ML estimates for materials that may not exist (not simulated directly).

compound & space group & method & mass density [g/cm³] \\
\hline
Mn₂Fe₂MoRh₄O₁₂ & P4/mmm & ML-r2SCAN+U & 6.40 \\
La₁₀Zn₁₄Ni₂₁Ag & Pmn2₁ & ML-DFT (r2SCAN) & 7.96 \\
La₂CeYHf₂O₁₀ & Pmn2₁ & ML-DFT (r2SCAN) & 7.53 \\
CsZnIn₆Ga₃F₁₈ & P1̄ & ML-DFT (r2SCAN) & 4.90 \\
La₂Pt₃Ga₄Si & P4̄m2 & ML-DFT (r2SCAN) & 10.1 \\
Y₂ZrIr₄As₃ & Pmm2 & ML-DFT (r2SCAN) & 11.5 \\
PbAl2S3 & P-3m1 & ML-DFT (r2SCAN) & 4.40 \\
Nb₇Zn₃Si₈RuO₃₄ & I4̄2m & ML-DFT (r2SCAN) & 4.86 \\
Ge₉H₂₁Bi & I4 & ML-r2SCAN+rVV10 & 3.08 \\
Tl₅Hg₂I₄Br₅ & I4/mcm & ML-r2SCAN+rVV10 & 6.99 \\
Li3Cr(CO3)(PO4) & P21/m & ML-r2SCAN+U & 2.84 \\
SrAc₇GaAl₇O₂₄ & R3 & ML-DFT (r2SCAN) & 8.29 \\